Values estimated by a neural network for possibly hypothetical materials (not first-principles results).

When Au2Bi on Si(001), with segregated Ga is calculated with ML-r²SCAN with HSE06 band edges (remark: this method failed a lab check), the Schottky barrier Φ_n is 0.65 eV.
We ran ML-r²SCAN+rVV10 on Nb3Si2 (110) on Mg2V2O7 (001) (remark: this method failed a lab check) and found that its separation work is 2.08 J/m^2.
When Li5CaTi5N9 (P21) is calculated with ML-DFT (r2SCAN), the bulk modulus K is 110 GPa.
We ran ML-r²SCAN with HSE06 band edges on a fluorine-for-oxygen substitution (F_O) in silver pyrotungstate (Ag2W2O7) (P-1) (remark: further charges may be stable) and found that its (0/1+) level relative to the valence band maximum is 2.26 eV.
We ran ML-DFT (r2SCAN) on the interchange of one Bi atom and one Ti atom in Ti6BiC4 (Cmcm) (charge: 0) and found that its total energy change on exchanging the positions of two nearby atoms is 5.85 eV.
We ran ML-DFT (r2SCAN) on Ca3ZnGa3 (C2/m) and found that its electron-phonon resistivity at 300 K is 48 μΩ cm.
We ran ML-DFT (r2SCAN) on a film of crystalline Ti3Cu on amorphous Al2O3, with 2 interfacial O atoms per nm² (remark: a learned potential made the glass; this method failed a lab check) and found that its Φ_m,eff is 3.75 eV.
We ran ML-DFT (r2SCAN) on La3In on ZnSe(001) and found that its interface energy per unit area is -2.92 J/m^2.
We ran ML-r²SCAN+U+rVV10 on RbTlScCl5 (C2/c) and found that its ΔH_f is -2.08 eV atom⁻¹.
When the interface of KTa0.5Sb0.5O3 with Ba0.5Ca0.5Sn0.75Ti0.25O3 on SrTiO3(001) is calculated with an ML model of a dielectric-dependent hybrid + spin-orbit coupling (remark: this method failed a lab check), the conduction band discontinuity ΔE_c (positive if higher in Ba0.5Ca0.5Sn0.75Ti0.25O3) is -0.01 eV.
We ran ML-DFT (r2SCAN) on Pb2Ho2O7 (Fd-3m) and found that its conduction-band effective mass is 0.34 m0.
When the (100) surface of NbZr3C4 (Pm-3m) is calculated with ML-RPBE, the H adsorption energy (RPBE) is -0.28 eV.